Machine-learning estimates (not first-principles results).

[ML-r²SCAN with HSE06 band edges] W2O3(PO4)2 (Pnma, orthorhombic), N_O, in the growth that favours it most (remark: further charges may be stable): formation energy with the Fermi level at midgap = 3.60 eV
[ML-DFT-r2SCAN] Sc3Ga4Sn2 (P-62m, hexagonal): formation energy from the elements = -0.49 eV per atom
[ML-r²SCAN+rVV10] RbTl3Br4 (Cmmm, orthorhombic): formation energy from the elements = -1.18 eV per atom
[ML-DFT-r2SCAN] Hf2Pd5Au (P4/mmm, tetragonal): formation energy from the elements = -0.78 eV per atom
[ML-DFT-r2SCAN] Ni5Cu3 (R-3m, rhombohedral): formation energy from the elements = 0.05 eV per atom
[ML-r²SCAN+rVV10, without spin-orbit coupling, over all directions] Na3CdSbSe4 (P21/c, monoclinic): m_e* = 0.69 m₀
[ML-DFT-HSE06] BaTe3 (P-421m, tetragonal), Br_Te (remark: further charges may be stable): charge-state transition level (1−/0) referenced to the VBM = 1.06 eV
[ML-DFT-r2SCAN] Ta (Im-3m, cubic), dilute solid solution of tin: solution energy referenced to the solute's elemental chemical potential = -0.36 eV